# Predictions of a model fitted to DFT for materials that may not exist

| formula | theory | valence offset (film less substrate) [eV] |
|---|---|---|
| monoclinic Al2O3(100) grown on BaAgSb(10-12) | ML-r²SCAN+rVV10 with HSE06 band edges | -4.83 |
| BaO(100) grown on CaMoO4(101) | ML-r²SCAN+rVV10 with HSE06 band edges | 2.35 |
| GeS(001) grown on ScAlN2(010) [wurtzite (10-10)] | ML-r²SCAN+rVV10 with HSE06 band edges | 1.48 |
| R-3m Ge4As2Te7(0001) on P42/mnm TiO2(100) | ML-r²SCAN+rVV10 with HSE06 band edges | 3.12 |